Machine-learning estimates, not calculations

compound; theory; remark; result
cubic calcium sulfide (100)/cubic lead selenide (100) junction; ML-predicted r2SCAN+rVV10; -; work of separation per unit area 0.38 J/m^2
hexagonal niobium nitride (10-10)/B27-TiB(001) junction; ML-predicted r2SCAN+rVV10; -; work of separation per unit area 3.09 J/m^2
trigonal Hf2N2S(0001)/hexagonal zinc oxide (0001)A junction; ML-predicted r2SCAN+rVV10; -; work of separation per unit area 2.89 J/m^2
rhombohedral Bi3Se4(0001)/bcc potassium(110) junction; ML-predicted r2SCAN+rVV10; -; work of separation per unit area 1.46 J/m^2
cubic MgPd(111)/cubic YbHg(111) junction; ML-predicted r2SCAN+rVV10; -; work of separation per unit area 2.39 J/m^2
osmium(0001)/titanium dioxide (101) (anatase type) interface; ML-predicted r2SCAN+rVV10; this method failed a lab check: a work of adhesion's change between two substrates; interface separation energy 1.23 J/m^2
Be(0001) on HfO2(001) (baddeleyite structure); ML-predicted r2SCAN+rVV10; this method failed a lab check: a work of adhesion's change between two substrates; interface separation energy 1.31 J/m^2
cubic MgSe2(110)/cubic boron nitride (110) junction; ML-predicted r2SCAN+rVV10; -; work of separation per unit area 0.58 J/m^2
orthorhombic Fe3Al2Si4(010)/fcc gold(110) junction; ML-predicted r2SCAN+rVV10; -; work of separation per unit area 3.06 J/m^2
Fdd2 PtF4(110) on P42/mnm MgF2(110); ML-predicted r2SCAN+rVV10; -; work of separation per unit area 0.57 J/m^2
cubic vanadium dihydride (111)/trigonal barium antimonate (10-11) junction; ML-predicted r2SCAN+rVV10; this method failed a lab check: work of separation; work of separation per unit area 1.86 J/m^2
iron(110)/orthorhombic perovskite-structured lanthanum scandate (001) interface; ML-predicted r2SCAN+rVV10; this method failed a lab check: a work of adhesion's change between two substrates; interface separation energy 1.75 J/m^2
hexagonal magnesium(0001)/cubic ZrMo2(110) junction; ML-predicted r2SCAN+rVV10; -; work of separation per unit area 2.47 J/m^2
Pt(001) on TaN(11−20) (ε-TaN structure); ML-predicted r2SCAN+rVV10; this method has passed no lab check, and failed one on pairs that react; interface separation energy 2.48 J/m^2
orthorhombic diniobium carbide (100)/tetragonal tellurium dioxide (101) junction; ML-predicted r2SCAN+rVV10; this method failed a lab check: work of separation; work of separation per unit area 3.35 J/m^2
hexagonal SrIn2P2(0001)/trigonal tin disulfide (0001) junction; ML-predicted r2SCAN+rVV10; -; work of separation per unit area 0.75 J/m^2
cubic iron(100)/kagome CoSn(10-10) junction; ML-predicted r2SCAN+rVV10; -; work of separation per unit area 3 J/m^2
L12 VIr3(111)/monoclinic Nb6C5(021) junction; ML-predicted r2SCAN+rVV10; -; work of separation per unit area 4.03 J/m^2
CsCl-type PrHg(100)/orthorhombic chrome carbide (100) junction; ML-predicted r2SCAN+rVV10; -; work of separation per unit area 3.54 J/m^2
tantalum nitride (10-10) (P-62m)/tetragonal molybdenum dioxide (001) junction; ML-predicted r2SCAN+rVV10; -; work of separation per unit area 3.11 J/m^2
α-W(100)/trigonal silver subfluoride (10-10) junction; ML-predicted r2SCAN+rVV10; -; work of separation per unit area 3.2 J/m^2
Au(001) on SrO(110) (rock salt structure); ML-predicted r2SCAN+rVV10; this method failed a lab check: a work of adhesion's change between two substrates; interface separation energy 1.16 J/m^2
hexagonal titanium monoselenide (10-10)/monoclinic HgCdO2(11-1) junction; ML-predicted r2SCAN+rVV10; this method failed a lab check: work of separation; work of separation per unit area 2.57 J/m^2
C49 zirconium disilicide (001)/orthorhombic ruthenium diboride (001) junction; ML-predicted r2SCAN+rVV10; -; work of separation per unit area 3.74 J/m^2